Machine-learning estimates for known or invented materials (not first-principles results):

AuScBa8O12 in P21, No. 4 by ML-HSE06, on the structure from r²SCAN -> HSE06 electronic dielectric constant 4.0
a-SiO2/a-HfO2 (Ag oxide layer, 10.9×10¹⁴ cations cm⁻²) by ML-r2SCAN meta-GGA (remark: a learned potential made the glass; this method failed a lab check; the HfO2 is largely crystalline) -> V_t shift -0.95 V
BiAc3Te3 in R3c, No. 161, (10-10) surface by ML-r²SCAN+rVV10 -> ionization potential (IP) 4.4 eV
AgZr2Si in P-1, No. 2, (1-10) surface by ML-r2SCAN meta-GGA -> γ_surf 1.6 J/m²
BiSn2Au3 in P21/m, No. 11 by ML-r2SCAN meta-GGA -> shear modulus 17 GPa
β-(InxGa1−x)2O3 (x = 0.125)/β-AlxIn1−xGaO3 (x = 0.5) heterojunction grown on β-In0.5Ga1.5O3(010) by an ML model of a dielectric-dependent hybrid with spin–orbit coupling (remark: this method failed a lab check) -> valence band offset E_v(β-In0.25Ga1.75O3) − E_v(β-Al0.5In0.5GaO3) -0.2 eV
IrTa in Imma, No. 74, (110) surface by ML-r2SCAN meta-GGA -> workfunction 4.6 eV
SrWO4(101)/MnO2(110) heterointerface by ML-r²SCAN+rVV10 with HSE06 band edges -> valence band offset E_v(SrWO4) − E_v(MnO2) 0.2 eV